Approximate values from a learned model (not first-principles results)

ML-r²SCAN+rVV10 predicts that the rock-salt LiF(100)/tetragonal AgYTe2(100) interface (remark: this method failed a lab check) has a work of separation of 0.12 J/m².

ML-HSE06 predicts that the Cu_Th defect in ThNBr [P4/nmm, tetragonal] (remark: further charges may be stable) has a transition level above valence band (0/-1) of 0.67 eV.

ML-r²SCAN+rVV10 with HSE06 band edges predicts that a γ′-Cu3Al(100) contact to cubic PbSe(111) (remark: this method failed a lab check) has an electron barrier of 0.21 eV.

ML-r²SCAN gives Ca3Au4Ge2 [C2/m] a plasma frequency of 3.79 eV.